Predictions of a model fitted to DFT (not first-principles results):

amorphous SiO$_{2}$/HfO$_{2}$ stack with an oxide layer whose cations are 75% holmium and 25% gallium / ML-r²SCAN (remark: a learned potential made the glass; this method failed a lab check; the HfO2 is largely crystalline) / threshold voltage shift: -0.27 V
amorphous Si78Ti22 oxynitride with 6% N / an ML model of a learned potential / density ρ: 2.5 g cm⁻³
AlP$_{3}$O$_{9}$ in P2$_{1}$/c, #14, (010) surface, from the bulk band edges / ML-r2SCAN+U / ionization potential (IP): 9.7 eV
cubic KZnF$_{3}$(100)/cubic Dy$_{2}$O$_{3}$(110) interface / ML-r2SCAN+rVV10 (remark: this method failed a lab check) / work per unit area to separate the interface into two free surfaces: 1.9 J/m²